Estimates for ideal, clean interfaces

ML-r2SCAN+rVV10 predicts that La(111) on CaF2(111) (fluorite structure) (remark: this method failed a lab check: a work of adhesion's change between two substrates) has a W_sep of 0.58 J m⁻². ML-r2SCAN+rVV10 gives Pm-3m ScPd3(111) on Pm-3m YbPd(111) a W_sep of 2.79 J m⁻². ML-r2SCAN+rVV10 predicts that NbGa₃ (001) with a Ta (110) overlayer has a W_sep of 4.63 J m⁻². ML-r2SCAN+rVV10 predicts that AgCl (110) with a NiB (111) overlayer (remark: this method failed a lab check: work of separation) has a W_sep of 1.21 J m⁻². ML-r2SCAN+rVV10 gives Y₃Al₅O₁₂ (100) with an Au (110) overlayer (remark: this method failed a lab check: work of separation) a W_sep of 1.08 J m⁻². ML-r2SCAN+rVV10 predicts that Nb₃Al₂C (100) with a TiAl (001) overlayer has a W_sep of 4.28 J m⁻². ML-r2SCAN+rVV10 gives cubic SrZrO₃ (100) with a ThS₂ (100) overlayer a W_sep of 0.54 J m⁻². ML-r2SCAN+rVV10 gives MgSe (100) with a CaS (100) overlayer a W_sep of 1.07 J m⁻². ML-r2SCAN+rVV10 gives AlInAs₂ (100) [zincblende (110)] with a Ta₃Al₂C (110) overlayer (remark: this method failed a lab check: work of separation) a W_sep of 2.2 J m⁻². ML-r2SCAN+rVV10 predicts that K₂SnCl₆ (110) with a PdTe (101̄0) overlayer (remark: this method failed a lab check: work of separation) has a W_sep of 0.17 J m⁻². ML-r2SCAN+rVV10 gives Ho₂O₂Se (0001) with a BaZnO₂ (101̄0) overlayer a W_sep of 1.27 J m⁻². ML-r2SCAN+rVV10 gives CoSn (202̄1) with a CrB (111) overlayer a W_sep of 3.31 J m⁻². ML-r2SCAN+rVV10 gives Ti₃O (0001) with a TaAs₂ (101̄) overlayer a W_sep of 3.3 J m⁻². ML-r2SCAN+rVV10 predicts that monoclinic Ga₂O₃ (100) with a Sr₂Ta₂O₇ (010) overlayer has a W_sep of 0.85 J m⁻². ML-r2SCAN+rVV10 gives NiAl (110) with a ThTe (100) overlayer a W_sep of 3.23 J m⁻². ML-r2SCAN+rVV10 gives AuSn (0001) with a TaO₂ (101) overlayer a W_sep of 1.74 J m⁻².